Rough figures, taken from calculations and perturbed at random

compound  space group  case  method  remark  result
4H-SiC  P63mc  V_Si vacancy beside a N_C substitution  approximate HSE06  N_C–v_Si can rearrange into a lower defect  -1/-2 charge-state transition energy above the VBM 2.11 eV
zircon, ZrSiO4  -  N at a site normally held by O next to the Y-on-Zr substitution  approximate HSE06  -  energy released by the reaction N_O(+1) + Y_Zr(-1) → N_O–Y_Zr(0) 0.07 eV
diamond cubic Si  Fd-3m  N substituting for Si paired with interstitial Ni  approximate HSE06  the host may rearrange around N_Si–Ni_i(0)  energy of the +1/0 transition above the valence band top 0.01 eV
Al2O3  C2/m  La migration by the interstitial mechanism, θ-phase, charge +3  approximate r2SCAN  -  migration energy (along [0 1 0]) 1.75 eV
rutile (TiO2)  -  Ga-on-Ti substitution paired with one Ga atom in place of a host Ti atom at nearest-neighbour distance  approximate HSE06  sensitive to the host's soft mode; Ga_Ti–Ga_Ti can rearrange into a lower defect  charge-neutral pair binding energy -0.06 eV
HfO2  P21/c  Pd atom at an interstitial site with charge 0, monoclinic  approximate HSE06  -  migration barrier (within the (1 0 0) plane) 2.8 eV
wurtzite AlN  -  Ca on the Al sublattice with one Zr atom in place of a host Al atom as its nearest neighbour  approximate HSE06  -  binding energy for Ca_Al(-1) + Zr_Al(0) → Ca_Al–Zr_Al(-1) 0.15 eV
ZnSe  F-43m  mobile interstitial Ca carrying total charge +2, zinc-blende  approximate r2SCAN  -  kinetic barrier to long-range diffusion (in all three dimensions) 1.34 eV
zinc-blende AlAs  -  diffusing P interstitials, q = +1  approximate HSE06  -  kinetic barrier to long-range diffusion (in all three dimensions) 0.72 eV
tetragonal SrTiO3  I4/mcm  Al_Ti-H_i pair  approximate HSE06  sensitive to the host's soft mode; the perfect host can distort, which the reference lacks  stabilization energy of the pair in Al_Ti(-1) + H_i(+1) → Al_Ti–H_i(0) 0.1 eV
wurtzite GaN  -  complex of the Si-on-Ga substitution and Be substituting for Ga at nearest-neighbour separation  approximate HSE06  -  binding energy (positive if they attract) (Be_Ga(-1) + Si_Ga(+1) → Be_Ga–Si_Ga(0)) 0.49 eV
zinc-blende SiGe  -  P occupying one Si site paired with C at a site normally held by Si at nearest-neighbour distance, an ordered alloy  approximate HSE06  C_Si–P_Si(+1) can rearrange into a lower defect; C_Si(0) can rearrange into a lower defect; P_Si(+1) can rearrange into a lower defect  binding energy of the pair in charge state +1 0.36 eV
low quartz (SiO2)  -  Ga substituting for Si paired with substitutional Ga on the Si sublattice  approximate HSE06  -  pair binding energy (Ga_Si(-1) + Ga_Si(-1) → Ga_Si–Ga_Si(-2)) -1.23 eV
InGaZnO4  P2/m  complex of an extra H atom between lattice sites and one O atom in an interstitial position at nearest-neighbour separation, an ordered alloy  approximate HSE06  -  stabilization energy of the pair in H_i(+1) + O_i(+1) → H_i–O_i(+2) -0.52 eV
A-type La2O3  -  Si at a La site beside substitutional N on the O sublattice  approximate HSE06  -  complex binding energy, N_O(-1) + Si_La(-1) → N_O–Si_La(-2) 0.05 eV
monoclinic ZrO2  -  complex of a single Al atom replacing Zr and N occupying one O site at nearest-neighbour separation  approximate HSE06  Al_Zr–N_O(+4) has rearranged away from the named sites  binding energy (positive if they attract) (Al_Zr(0) + N_O(+4) → Al_Zr–N_O(+4)) 2.96 eV